Neither calculated nor measured, every value below is a machine-learned model's estimate of what the named method would find. Some random noise has been added.

Within the ML-estimated HSE06 approximation, the defect-defect binding energy for the nearest-neighbour configuration of S at an interstitial site and the Ni-on-Ge substitution in SiGe (F-43m) (remark: all defects neutral) takes the value 0.99 eV.
Note that the ML-estimated HSE06 neutral-pair binding energy (positive when the pair is more stable than its separate neutral parts) for a complex of Te occupying one Ge site and the Ag interstitial at nearest-neighbour separation in germanium is 0.5 eV.
For reference, the ML-estimated HSE06 defect binding energy (pair and separate parts all uncharged, positive means bound) for the nearest-neighbour pair of B on the Ge sublattice and a single H atom replacing Si in SiGe, ordered as zinc blende (the real alloy is random) is 0.27 eV.
According to ML-estimated r2SCAN, the relaxed work of separation (impurity left on the energetically preferred surface) for Ir(111) on SrF2(110) (fluorite structure) with Mn at a dose of 8.5e14 cm^-2 between them (remark: not checked against measurements) equals 0.9 J/m².
For Sb on a host lattice site at the interface of Ge(110) with an overlayer of TiNi2Ga (relaxed from COD 1522461) (remark: an idealized interface), we find the ML-estimated r2SCAN segregation energy per dopant atom to be -1.1 eV.
Using ML-estimated HSE06, we find that the defect-defect binding energy for Hf substituting for W directly beside an empty S lattice site in monolayer WS2 (remark: all defects neutral) is 0.8 eV.
For reference, the ML-estimated HSE06 pairwise binding energy for the nearest-neighbour pair of Ni on the Ti sublattice and one Na atom in an interstitial position in rutile TiO2 (remark: all defects neutral) is 2.78 eV.
Within ML-estimated r2SCAN, the solute segregation energy (energy with the dopant at its preferred interface site less that with it in the semiconductor) for the As_Si substitutional defect at the plane of contact between IrSi and SiGe(110) (remark: an idealized interface) comes to 0.0 eV.
